intermetallic TiIrBe2 [Fm-3m, cubic] was studied in ML-DFT-LDA, where its K_0 equals 210 GPa.

Ba3PO2N2H [Pnma] was studied in ML-r²SCAN, where its K_0 equals 70 GPa.

Within ML-r²SCAN, Sr2LaCu6 [P6/mmm] is found to have a K_0 of 57 GPa.

intermetallic Zr2Sc2CuNi4 [P-31m, trigonal] was studied in ML-r²SCAN, where its K_0 equals 128 GPa.

Within ML-r²SCAN, zinc osmium hydride (Zn2OsH2) [I4/mmm, tetragonal] is found to have a K_0 of 144 GPa.

Within ML-r²SCAN, CsV3Mo2O14 [P1] is found to have a K_0 of 38.2 GPa.

Tl2FeAlV2O8 [C2/m, monoclinic] was studied in ML-r²SCAN+U, where its K_0 equals 73 GPa.

Within ML-r²SCAN, RbAgAsS2O2F11 [P21/c, monoclinic] is found to have a K_0 of 13.4 GPa.